Approximate values from a learned model for possibly hypothetical materials (not first-principles results).

Calculations on neodymium (0001) grown on orthorhombic barium titanate (100) with ML-r²SCAN+rVV10 (remark: this method failed a lab check) yield a work per unit area to separate the interface into two free surfaces of 2.66 J m-2.
Calculations on silver subfluoride (101̄0) grown on CsTmS₂ (0001) [R3̄m] with ML-r²SCAN+rVV10 (remark: this method failed a lab check) yield a work per unit area to separate the interface into two free surfaces of 0.54 J m-2.
Calculations on Cu₂ZnGeTe₄ (001) grown on AlGa₃N₄ (010) [wurtzite (11-20)] with ML-r²SCAN+rVV10 (remark: this method failed a lab check) yield a work per unit area to separate the interface into two free surfaces of 1.09 J m-2.
Calculations on TiAlN₂ (001) [rock salt (100)] grown on calcium oxide (100) with ML-r²SCAN+rVV10 (remark: this method failed a lab check) yield a work per unit area to separate the interface into two free surfaces of 0.91 J m-2.